Estimated by a model fitted to DFT

Compound	Theory	Remark	Work of separation [J/m²]
P-31m SrSb2O6(11-20) with a P-3m1 PtS2(0001) overlayer	ML-estimated r2SCAN+rVV10	-	0.35
P213 CoSi(110) with a Cmcm FeAl6(100) overlayer	ML-estimated r2SCAN+rVV10	-	2.98
Pnma Co2Si(101) on Pnma Ir3Si4(100)	ML-estimated r2SCAN+rVV10	-	4.12
CuZn(110) on Si2N2O(110)	ML-estimated r2SCAN+rVV10	this method failed its lab check	1.66
Fd-3m YNi2(100) on P63/mmc Zr(10-10)	ML-estimated r2SCAN+rVV10	-	3.51
P4/mbm Ta3B2(100) with a P21/m NbSe3(001) overlayer	ML-estimated r2SCAN+rVV10	-	2.89
Fm-3m Co(111) with a P63/mmc CrSb(0001) overlayer	ML-estimated r2SCAN+rVV10	-	3.53
P-3m1 Ag2F(10-10) with an I41/amd WB(001) overlayer	ML-estimated r2SCAN+rVV10	-	2.14
F-43m CuBr(110) with a R-3c Ni3C(10-14) overlayer	ML-estimated r2SCAN+rVV10	this method failed a lab check: work of separation	1.62
P3221 SiO2(10-11) with a Pm-3n Mo3Si(110) overlayer	ML-estimated r2SCAN+rVV10	this method failed a lab check: work of separation	3.21
P-31m SrSb2O6(11-20) with a P-3m1 CaZn2As2(0001) overlayer	ML-estimated r2SCAN+rVV10	-	0.89
Fd-3m MgIn2S4(100) with a Pm-3m HoHg(100) overlayer	ML-estimated r2SCAN+rVV10	this method failed a lab check: work of separation	3.16